Properties predicted by machine learning for materials that may not exist (not simulated directly)

When ordered W<sub>0.5</sub>Mo<sub>0.5</sub>Se<sub>3</sub> [P3, no. 143] is calculated with ML-DFT-r2SCAN, the predicted min. direct gap is 1.11 eV.

When SrMg(SO<sub>3</sub>)<sub>2</sub> [P4<sub>2</sub>/n, no. 86] is calculated with ML-DFT-r2SCAN, the predicted min. direct gap is 5.23 eV.